Machine-learning estimates, not calculations

When α-MoGe2(100) grown on CsCl-type YbPd(111) is calculated with ML-predicted r²SCAN+rVV10, the work of separation is 2.7 J/m². When tetragonal Hf2Ge(112) grown on rhombohedral Ti5Al2C3(0001) is calculated with ML-predicted r²SCAN+rVV10, the work of separation is 3.9 J/m². When Be(0001) in contact with CaMoO4(001) is calculated with ML-predicted r²SCAN+rVV10 (remark: this method failed a lab check: a work of adhesion's change between two substrates), the work of separation is 0.5 J/m². When hexagonal BaAg5(0001) grown on hexagonal MoSe2(0001) is calculated with ML-predicted r²SCAN+rVV10 (remark: this method failed a lab check: work of separation), the work of separation is 0.8 J/m². When Fm-3m ThGe(100) on P63/mmc Zn(0001) is calculated with ML-predicted r²SCAN+rVV10, the work of separation is 1.5 J/m². When F-43m InP(110) on R-3 BaSnF6(01-12) is calculated with ML-predicted r²SCAN+rVV10, the work of separation is 0.4 J/m². When cubic RbI(110) grown on ferroelectric orthorhombic ZrO2(100) is calculated with ML-predicted r²SCAN+rVV10, the work of separation is 0.4 J/m². When Pnma Cr3C2(001) on P42/mnm CoGa3(001) is calculated with ML-predicted r²SCAN+rVV10, the work of separation is 3.8 J/m². We ran ML-predicted r²SCAN+rVV10 on B2 HoRh(110) grown on cubic NiAl(110) and found that its work of separation is 3 J/m². We ran ML-predicted r²SCAN+rVV10 on L12 CuAu3(100) grown on rhombohedral LaCuO3(01-12) and found that its work of separation is 2.5 J/m². We ran ML-predicted r²SCAN+rVV10 on P-4m2 Si3Ge(112) [diamond structure (110)] on Fd-3m La2Hf2O7(110) and found that its work of separation is 1.3 J/m². We ran ML-predicted r²SCAN+rVV10 on columbite CaNb2O6(010) grown on tetragonal RbAlF4(001) and found that its work of separation is 0.2 J/m². We ran ML-predicted r²SCAN+rVV10 on hexagonal ZrNi3(10-10) grown on tetragonal SrWO4(101) (remark: this method failed a lab check: work of separation) and found that its work of separation is 1 J/m². We ran ML-predicted r²SCAN+rVV10 on hexagonal NbB2(10-11) grown on orthorhombic Fe3C(110) and found that its work of separation is 3.7 J/m². When cubic RuAl(111) grown on orthorhombic Y3TaO7(110) is calculated with ML-predicted r²SCAN+rVV10 (remark: this method failed a lab check: work of separation), the work of separation is 1.8 J/m². We ran ML-predicted r²SCAN+rVV10 on hexagonal LaGa2(10-12) grown on cubic TaC(100) and found that its work of separation is 1.8 J/m².